Machine-learning estimates, not calculations

1. Tl(0001)/lithiophosphate-type Li₃PO₄(010): ML-estimated r2SCAN+rVV10 (remark: this method failed a lab check: a work of adhesion's change between two substrates) ideal work of separation 0.36 J m-2
2. R-3m RbSmS2(10-14) on Immm Sr2PdO3(001): ML-estimated r2SCAN+rVV10 ideal work of separation 0.79 J m-2
3. CuPd(110) on TiO2(101) (anatase structure): ML-estimated r2SCAN+rVV10 (remark: this method failed a lab check: a work of adhesion's change between two substrates) ideal work of separation 0.95 J m-2
4. LaNi₂(110) covered by Nb₃B₄(101): ML-estimated r2SCAN+rVV10 ideal work of separation 4.07 J m-2